Formula, Space group, System, Functional, Energy required to interchange two atoms on nearby lattice sites [eV]
NbGe2, No. 180, "one germanium and one niobium atom with their lattice sites swapped, charge: 0", ML-DFT-r2SCAN, 4.03
CuFeCrSe4, P4122, "Fe and Cu on each other's sites, charge: 0", ML-r2SCAN+rVV10, 0.46